These calculated values have been blurred a little, so none is exact

LaAlO3 (R-3c), interstitial Sb diffusion, rhombohedral, charge +3
functional: approximate r2SCAN
migration barrier (in all three dimensions): 1.44 eV

WS2 (P63/mmc), interstitial Mn diffusion, bulk 2H, charge 0, unpaired electrons: 3
functional: approximate r2SCAN
remark: In r2SCAN, at the highest saddle, 1.0 electrons are in levels that lie above the host's conduction edge or under 0.15 eV below it, so they may be the host's, and the defect may not hold this charge there
migration barrier (within the (0 0 1) plane): 0.34 eV

Pt, Zn_Pt with a neighbouring V_Pt, fcc
functional: approximate r2SCAN
migration barrier (in all three dimensions): 1.58 eV

YOF (R-3m), +2 state of W atom at an interstitial site, rhombohedral
functional: approximate HSE06
remark: In r2SCAN the search met a form with two or more host atoms on other elements' sites, 3.1 eV under the path's top
migration barrier (within the (0 0 1) plane): 4.25 eV

SiC (F-43m), N on the Si site paired with a Si vacancy carrying total charge -1, 3C, unpaired electrons: 2
functional: approximate HSE06
migration barrier (in all three dimensions): 6.19 eV

ZrN, Pd_Zr–V_Zr complex, rock-salt
functional: approximate r2SCAN
energy barrier for diffusion (excluding formation) (in all three dimensions): 2.6 eV

GaAs (F-43m), Si migration by the interstitial mechanism, zinc-blende, charge +2
functional: approximate r2SCAN
rate-limiting migration barrier (in all three dimensions): 0.98 eV

GaP (F-43m), interstitial Ge with charge 0, zinc-blende
functional: approximate r2SCAN
migration barrier (in all three dimensions): 1.07 eV

fcc Cu, Pd substituting Cu and migrating via a Cu vacancy
functional: approximate r2SCAN
hopping barrier for long-range diffusion (in all three dimensions): 1.21 eV

InP (F-43m), Mg migration by the vacancy mechanism, zinc-blende, on In's site, paired with a vacancy of In, charge -4
functional: approximate r2SCAN
remark: The guest and the vacancy have formal charges of one sign, so they may repel, and be kept together only by the definition; In r2SCAN a form with the empty site further from the guest, or the host further rearranged, lies up to 0.2 eV below the lowest compact form
hopping barrier for long-range diffusion (in all three dimensions): 1.27 eV